ML estimates for real and hypothetical materials:

Calculations on two-layer HfTe₂ with ML-r2SCAN+rVV10 (remark: this method failed a lab check) yield a work of adhesion (Wad) of 0.31 J/m^2. Calculations on bilayer CrSbSe4 with ML-r2SCAN+rVV10 (remark: this method failed a lab check) yield a work of adhesion (Wad) of 0.30 J/m^2. With ML-r2SCAN+rVV10, we obtain for two-layer ZnP₂O₄ (remark: this method failed a lab check) a work of adhesion (Wad) of 0.32 J/m^2. With ML-r2SCAN+rVV10, we obtain for two-layer TaCoS₄ (remark: this method failed a lab check) a work of adhesion (Wad) of 0.34 J/m^2. Calculations on two-layer TaCoTe₄ with ML-r2SCAN+rVV10 (remark: this method failed a lab check) yield a work of adhesion (Wad) of 0.36 J/m^2. Calculations on two-layer Y₄Te₃Se₃ with ML-r2SCAN+rVV10 (remark: this method failed a lab check) yield a work of adhesion (Wad) of 0.27 J/m^2. With ML-r2SCAN+rVV10, we obtain for two-layer CrTe (remark: this method failed a lab check) a work of adhesion (Wad) of 0.41 J/m^2. With ML-r2SCAN+rVV10, we obtain for two-layer InBr₃ (remark: this method failed a lab check) a work of adhesion (Wad) of 0.18 J/m^2. With ML-r2SCAN+rVV10, we obtain for bilayer CoI2 (remark: this method failed a lab check) a work of adhesion (Wad) of 0.22 J/m^2. Calculations on two-layer NiI₂ with ML-r2SCAN+rVV10 (remark: this method failed a lab check) yield a work of adhesion (Wad) of 0.23 J/m^2. Calculations on bilayer AgBiP2S6 with ML-r2SCAN+rVV10 (remark: this method failed a lab check) yield a work of adhesion (Wad) of 0.27 J/m^2. Calculations on two-layer CrCuP₂S₆ with ML-r2SCAN+rVV10 (remark: this method failed a lab check) yield a work of adhesion (Wad) of 0.27 J/m^2. With ML-r2SCAN+rVV10, we obtain for two-layer MnBi₂Te₄ (remark: this method failed a lab check) a work of adhesion (Wad) of 0.30 J/m^2. With ML-r2SCAN+rVV10, we obtain for two-layer YPS₄ (remark: this method failed a lab check) a work of adhesion (Wad) of 0.22 J/m^2. With ML-r2SCAN+rVV10, we obtain for two-layer GaTiTe (remark: this method failed a lab check) a work of adhesion (Wad) of 0.40 J/m^2. Calculations on two-layer TiNbS₄ with ML-r2SCAN+rVV10 (remark: this method failed a lab check) yield a work of adhesion (Wad) of 0.35 J/m^2. Calculations on two-layer VAgP₂Se₆ with ML-r2SCAN+rVV10 (remark: this method failed a lab check) yield a work of adhesion (Wad) of 0.26 J/m^2. Calculations on two-layer BaPTe₃ with ML-r2SCAN+rVV10 (remark: this method failed a lab check) yield a work of adhesion (Wad) of 0.28 J/m^2. With ML-r2SCAN+rVV10, we obtain for bilayer MoAg2Se4 (remark: this method failed a lab check) a work of adhesion (Wad) of 0.29 J/m^2. Calculations on two-layer TiNbSe₄ with ML-r2SCAN+rVV10 (remark: this method failed a lab check) yield a work of adhesion (Wad) of 0.36 J/m^2. Calculations on two-layer TcO₃F with ML-r2SCAN+rVV10 (remark: this method failed a lab check) yield a work of adhesion (Wad) of 0.28 J/m^2. Calculations on two-layer PuSe₃ with ML-r2SCAN+rVV10 (remark: this method failed a lab check) yield a work of adhesion (Wad) of 0.35 J/m^2. With ML-r2SCAN+rVV10, we obtain for two-layer VNi₂Te₃ (remark: this method failed a lab check) a work of adhesion (Wad) of 0.36 J/m^2. Calculations on two-layer CuTe₂ with ML-r2SCAN+rVV10 (remark: this method failed a lab check) yield a work of adhesion (Wad) of 0.49 J/m^2. Calculations on two-layer IrFeTe₄ with ML-r2SCAN+rVV10 (remark: this method failed a lab check) yield a work of adhesion (Wad) of 0.61 J/m^2. Calculations on two-layer TaNiTe₂ with ML-r2SCAN+rVV10 (remark: this method failed a lab check) yield a work of adhesion (Wad) of 0.37 J/m^2. Calculations on two-layer InGaSe₃ with ML-r2SCAN+rVV10 (remark: this method failed a lab check) yield a work of adhesion (Wad) of 0.25 J/m^2. With ML-r2SCAN+rVV10, we obtain for two-layer TiZnTeO₆ (remark: this method failed a lab check) a work of adhesion (Wad) of 0.46 J/m^2. With ML-r2SCAN+rVV10, we obtain for bilayer AsTe2 (remark: this method failed a lab check) a work of adhesion (Wad) of 0.36 J/m^2. With ML-r2SCAN+rVV10, we obtain for two-layer AsOBr₂ (remark: this method failed a lab check) a work of adhesion (Wad) of 0.19 J/m^2. With ML-r2SCAN+rVV10, we obtain for two-layer CuF(OH) (remark: this method failed a lab check) a work of adhesion (Wad) of 0.86 J/m^2. With ML-r2SCAN+rVV10, we obtain for two-layer Ta₂PtSe₆ (remark: this method failed a lab check) a work of adhesion (Wad) of 0.34 J/m^2.